formula & symmetry & system & method & remark & result \\
\hline
Ce6MgBeCr2S14 & P1 & beryllium-on-chromium antisite, in the growth that favours it most & ML-r2SCAN+rVV10 with HSE06 band edges & further charges may be stable & formation energy with Fermi level in mid gap 0.57 eV \\
MgZrO3 & R-3 & interstitial H & an ML model of the study of a defect (r2SCAN, against HSE06's band edges, with one trapped carrier's self-interaction removed) & further charges may be stable & defect's formation energy in mid-gap, under the growth that favours it 0.85 eV \\
Ba2Sr2Ca4CdAs6 & Cm & iron on the arsenic site, in the growth that favours it most & ML-r2SCAN+rVV10 with HSE06 band edges & further charges may be stable & formation energy with Fermi level in mid gap 2.25 eV \\
Sr6Be2HgSb6 & P-3m1 & antimony-on-beryllium antisite, in the growth that favours it most & ML-r2SCAN+rVV10 with HSE06 band edges & further charges may be stable & formation energy with Fermi level in mid gap 1.61 eV \\
Ag3SbS4 & Pmn21 & nitrogen in an interstitial position & an ML model of the study of a defect (r2SCAN, against HSE06's band edges) & further charges may be stable & defect's formation energy in mid-gap, under the growth that favours it 3.49 eV \\
Ca4Ta2O9 & P-3c1 & interstitial Cl & an ML model of the study of a defect (r2SCAN, against HSE06's band edges) & further charges may be stable & defect's formation energy in mid-gap, under the growth that favours it 2.72 eV \\
La2(SeO3)3 & Pnma & yttrium on the lanthanum site, in the growth that favours it most & ML-r2SCAN with HSE06 band edges & further charges may be stable & formation energy with Fermi level in mid gap 0.47 eV \\
Mg2HgCdS4 & Pmn21 & Ni on Hg's site, in the growth that favours it most & ML-r2SCAN+rVV10 with HSE06 band edges & further charges may be stable & formation energy with Fermi level in mid gap 0.61 eV \\
SbBSeS3 & P21/c & aluminum in an interstitial position & an ML model of the study of a defect (r2SCAN+rVV10, against HSE06's band edges) & further charges may be stable & defect's formation energy in mid-gap, under the growth that favours it 2.69 eV \\
Mg3Te2Se & Cc & titanium on the magnesium site, in the growth that favours it most & ML-r2SCAN+rVV10 with HSE06 band edges & further charges may be stable & formation energy with Fermi level in mid gap 1.16 eV \\
Zr3SiO8 & C222 & Si on Zr's site, in the growth that favours it most & ML-r2SCAN with HSE06 band edges & further charges may be stable & formation energy with Fermi level in mid gap 1.88 eV \\
Mg6SeS5 & C2/m & Li on Mg's site, in the growth that favours it most & ML-r2SCAN with HSE06 band edges & further charges may be stable & formation energy with Fermi level in mid gap -0.35 eV \\
BaZnTlF7 & P21/c & thallium-on-zinc antisite, in the growth that favours it most & ML-r2SCAN with HSE06 band edges & further charges may be stable & formation energy with Fermi level in mid gap -0.37 eV \\
Sr2Sn & Pnma & interstitial Sr, in the growth that favours it most & ML-r2SCAN with HSE06 band edges & further charges may be stable & formation energy with Fermi level in mid gap 1.85 eV \\
Sr2HfO4 & I4/mmm & vacant oxygen site, in the growth that favours it most & ML-r2SCAN with HSE06 band edges & further charges may be stable & formation energy with Fermi level in mid gap -1.36 eV \\
Ca2ZnO3 & P-3m1 & vacant oxygen site, in the growth that favours it most & ML-r2SCAN with HSE06 band edges & further charges may be stable & formation energy with Fermi level in mid gap 1.21 eV \\
Li3VSe4 & P-43m & bromine on the lithium site & an ML model of the study of a defect (r2SCAN+rVV10, against HSE06's band edges) & further charges may be stable & defect's formation energy in mid-gap, under the growth that favours it 1.49 eV \\
(As4S5)(S8)3 & P1 & nitrogen on the sulfur site & an ML model of the study of a defect (r2SCAN+rVV10, against HSE06's band edges) & further charges may be stable & defect's formation energy in mid-gap, under the growth that favours it 2.57 eV \\
LaCuOSe & P4/nmm & Sr on La's site, in the growth that favours it most & ML-r2SCAN with HSE06 band edges & further charges may be stable & formation energy with Fermi level in mid gap -0.68 eV \\
ZnSnO3 & R-3 & Dy on Sn's site, in the growth that favours it most & ML-r2SCAN with HSE06 band edges & further charges may be stable & formation energy with Fermi level in mid gap 2.15 eV \\
MgHgSi2P4 & I-4 & lithium on the magnesium site, in the growth that favours it most & ML-r2SCAN with HSE06 band edges & further charges may be stable & formation energy with Fermi level in mid gap 0.34 eV \\
C15H8BrNS2 & P-1 & phosphorus on the nitrogen site, in the growth that favours it most & ML-r2SCAN with HSE06 band edges & further charges may be stable & formation energy with Fermi level in mid gap 2.41 eV \\
ZnBe12C5N2 & I-4m2 & hydrogen in an interstitial position & an ML model of the study of a defect (r2SCAN+rVV10, against HSE06's band edges) & further charges may be stable & defect's formation energy in mid-gap, under the growth that favours it 2.60 eV \\
Ag2HgThS4 & Pmn21 & vacant sulfur site, in the growth that favours it most & ML-r2SCAN with HSE06 band edges & further charges may be stable & formation energy with Fermi level in mid gap 1.46 eV \\
MnAlSi & P4/nmm & boron in an interstitial position & an ML model of the study of a defect (r2SCAN, against HSE06's band edges) & further charges may be stable & defect's formation energy in mid-gap, under the growth that favours it 3.56 eV \\
CaIr2P2 & P3221 & silicon on the phosphorus site, in the growth that favours it most & ML-r2SCAN with HSE06 band edges & further charges may be stable & formation energy with Fermi level in mid gap 0.27 eV \\
MgSnAsP & I212121 & gallium on the tin site & an ML model of the study of a defect (r2SCAN+rVV10, against HSE06's band edges) & further charges may be stable & defect's formation energy in mid-gap, under the growth that favours it 0.69 eV \\
AgZnInSe3 & Cm & zinc-on-indium antisite, in the growth that favours it most & ML-r2SCAN+rVV10 with HSE06 band edges & further charges may be stable & formation energy with Fermi level in mid gap 0.15 eV \\
Mg2CdS3 & Fdd2 & S vacancy, in the growth that favours it most & ML-r2SCAN+rVV10 with HSE06 band edges & further charges may be stable & formation energy with Fermi level in mid gap 2.00 eV \\
TlOCN & Ima2 & vacant thallium site, in the growth that favours it most & ML-r2SCAN with HSE06 band edges & further charges may be stable & formation energy with Fermi level in mid gap 0.52 eV \\
Mg13Zn4Cd4Se19S & Imm2 & sulfur-on-selenium antisite, in the growth that favours it most & ML-r2SCAN with HSE06 band edges & further charges may be stable & formation energy with Fermi level in mid gap 0.04 eV \\
InScP2 & P-4m2 & zinc on the indium site, in the growth that favours it most & ML-r2SCAN with HSE06 band edges & further charges may be stable & formation energy with Fermi level in mid gap 0.43 eV \\